# Output of a DFT surrogate for possibly hypothetical materials

BaLu4O8 (R-3m, no. 166), V(Lu) (q = 0) center, Lu-rich by ML-r²SCAN+U -> formation energy 12.65 eV
ErNb2C4 (Pnma, no. 62), V(C) (q = 0) center, C-rich by ML-r²SCAN -> formation energy -0.15 eV
Cu2CdGeTeSe3 (Cm), neutral Cu vacancy, Cu-rich by ML-r²SCAN+rVV10 -> formation energy 0.14 eV
HfCuZn2 (Cmcm), neutral Cu vacancy, Cu-rich by ML-r²SCAN -> formation energy 1.27 eV
CuAl2O3(OH) (P21/m, no. 11), V(O) (q = 0) center, O-rich by ML-r²SCAN -> formation energy 5.24 eV
Y3TeS3 (I4132), neutral Te vacancy, Te-rich by ML-r²SCAN -> formation energy 3.71 eV
Sc2NiPtC (P4/mmm, no. 123), V(C) (q = 0) center, C-rich by ML-r²SCAN -> formation energy 0.31 eV
Ag2TiO3 (P21/m, no. 11), V(Ag) (q = 0) center, Ag-rich by ML-r²SCAN -> formation energy 0.56 eV
RaCa2MgSi2O8 (P-3m1, no. 164), V(Mg) (q = 0) center, Mg-rich by ML-r²SCAN -> formation energy 9.82 eV
MgVO3 (Pnma, no. 62), Vac(Mg) (q = 0) center, Mg-rich by ML-r²SCAN+U -> formation energy 4.71 eV
Ca4Ga2O7 (P21/c, no. 14), V(O) (q = 0) center, O-rich by ML-r²SCAN -> formation energy 4.37 eV
K3Y3Po2Se4 (C2/m), neutral Se vacancy, Se-rich by ML-r²SCAN -> formation energy 4.88 eV